ML estimates for materials that may not exist (not first-principles results):

ML-HSE06 hybrid DFT predicts that melt-quenched amorphous (TiO<sub>2</sub>)<sub>0.84</sub>(SiO<sub>2</sub>)<sub>0.16</sub> (remark: a learned potential made the glass) has a predicted band gap E<sub>g</sub> including band-tail states of 3.90 eV. an ML model of the study of adsorption in HSE06+D4 (starting from r²SCAN's structures) predicts that the (110) surface of MgRh in Pm-3m has a HSE06-D4 adsorption energy of CO of -2.67 eV. ML-r²SCAN+rVV10 predicts that melt-quenched amorphous (TiO<sub>2</sub>)<sub>0.63</sub>(CaO)<sub>0.2</sub>(HfO<sub>2</sub>)<sub>0.17</sub> (remark: a learned potential made the glass) has a formation energy E<sub>f</sub> of -3.43 eV atom⁻¹. ML-r²SCAN+rVV10 gives Fd-3m LiGa(110) on P63/mmc NbSe2(0001) (remark: this method failed a lab check) a work of interfacial separation of 1.16 J/m^2. ML-r²SCAN+rVV10 predicts that a dilute Se impurity in rhombohedral Ni in #166 has a solution enthalpy referenced to the pure solute element of 0.55 eV. ML-r2SCAN meta-GGA predicts that orthorhombic Mo<sub>3</sub>CdBe<sub>2</sub>O<sub>9</sub> in #69 (at 300 K) has a k<sub>L</sub> (no isotope scattering) of 9.0 W/(m K). ML-r²SCAN+rVV10 predicts that Fm-3m Au(100) on Fm-3m CaO(100) (remark: this method failed a lab check) has a work of interfacial separation of 0.87 J/m^2. ML-r2SCAN meta-GGA gives tetragonal Au<sub>2</sub>Pd<sub>5</sub>Fe in #139 a Drude plasma frequency of 4.64 eV. ML-r²SCAN+rVV10 predicts that the ScRh<sub>3</sub> (100) (Pm-3m)/Si (111) (Fd-3m) interface, coincidence cell 3 (remark: this method failed a lab check) has a work of interfacial separation of 4.87 J/m^2. ML-r2SCAN meta-GGA gives the monoclinic BiBO<sub>3</sub>(110) surface in #9 an E<sub>vac</sub> − E<sub>VBM</sub> of 5.92 eV. ML-r2SCAN meta-GGA gives the Cu–Zn antisite pair in cubic CuZn<sub>3</sub> in #225 (charge: 0) an E<sub>f</sub> (close antisite pair) of -0.03 eV. ML-r²SCAN+U predicts that rhombohedral GaPb<sub>2</sub>SbO<sub>6</sub> in #146 has a predicted E<sub>g</sub> of 3.10 eV.